Surrogate-model predictions

crystal	symmetry	system	theory	result
beta-silicon nitride	-	Hf–Se complex (Hf(Si)–Se(N))	ML-predicted HSE06	binding energy (positive if they attract) (Hf_Si(0) + Se_N(+1) → Hf_Si–Se_N(+1)) -0.02 eV
alpha-quartz SiO2	P3221	P on Si's site next to S on O's site	estimated HSE06	binding energy (positive if they attract) (between neutral defects) 0.74 eV
InGaZnO4	P2/m	Sr on Zn's site next to W on In's site, an ordered alloy	ML-estimated HSE06	binding energy (positive if they attract) (Fermi level at the conduction band's bottom) 0.09 eV
diamond-cubic germanium	Fd-3m	Ni–Cu complex (Ni(Ge)–Cu(i))	estimated HSE06	binding energy (positive if they attract) (Ni_Ge(0) + Cu_i(+1) → Ni_Ge–Cu_i(+1)) 0.41 eV
alpha-gallium(III) nitride	-	Si–Ni complex (Si(Ga)–Ni(i))	ML-HSE06	binding energy (positive if they attract) (Fermi level at the valence band's top) -1.25 eV
α-aluminium oxide	-	Al–Ge complex (Al(O)–Ge(Al))	surrogate HSE06	binding energy (positive if they attract) (Al_O(-1) + Ge_Al(+1) → Al_O–Ge_Al(0)) 2.65 eV
ferroelectric orthorhombic hafnium dioxide	-	Ba–Ca complex (Ba(Hf)–Ca(Hf))	ML-predicted HSE06	binding energy (positive if they attract) (Ba_Hf(0) + Ca_Hf(0) → Ba_Hf–Ca_Hf(0)) 1.27 eV
diamond cubic silicon	-	B–Mg complex (B(Si)–Mg(Si))	ML-estimated HSE06	binding energy (positive if they attract) (B_Si(-1) + Mg_Si(-1) → B_Si–Mg_Si(-2)) 0.01 eV
HfZrO4	Pc	La on Hf's site next to Sb on Hf's site, an ordered alloy	ML-estimated HSE06	binding energy (positive if they attract) (La_Hf(-1) + Sb_Hf(+1) → La_Hf–Sb_Hf(0)) 0.28 eV
4H-SiC	P63mc	As on Si's site next to S on C's site	surrogate HSE06	binding energy (positive if they attract) (As_Si(+1) + S_C(+2) → As_Si–S_C(+3)) -1.49 eV
zinc-blende Si0.5Ge0.5	F-43m	Bi–H complex (Bi(Si)–H(Si)), alloy in an ordered configuration	estimated HSE06	binding energy (positive if they attract) (between neutral defects) 1.87 eV
boron nitride (BN)	F-43m	Lu–Lu complex (Lu(B)–Lu(B))	ML-predicted HSE06	binding energy (positive if they attract) (Fermi level at mid-gap) 0.03 eV